A fitted model's guesses for materials that may not exist (not simulated directly).

ML-HSE06 run on Ti₂UMgNa₂N₆ (C2/c, monoclinic) finished: predicted bandgap energy = 2.17 eV
ML-HSE06 run on Ba₂SbCl (P4/mcc, tetragonal) finished: predicted bandgap energy = 1.02 eV
ML-GW (G0W0@HSE06) run on yttrium molybdenum sulfide Y₅Mo₂S₁₂ (C2, monoclinic) finished: predicted bandgap energy = 1.09 eV
ML-HSE06 run on intermetallic Bi₈Zn₂Sn (C2/m, monoclinic) finished: predicted bandgap energy = 0.00 eV
ML-GW (G0W0@r2SCAN) run on bismuth zinc ruthenium oxide Bi₂ZnRuO₆ (P2₁/c, monoclinic) finished: predicted bandgap energy = 1.13 eV
ML-HSE06 run on Pa₂Sc₂Te₃As₂Se₄ (P6₃/mmc, hexagonal) finished: predicted bandgap energy = 0.14 eV
ML-HSE06 run on cesium barium tantalum phosphide Cs₅BaTaP₄ (Cc, monoclinic) finished: predicted bandgap energy = 1.71 eV
ML-HSE06 run on Cd₇MoAs₁₅Se (P1, triclinic) finished: predicted bandgap energy = 0.51 eV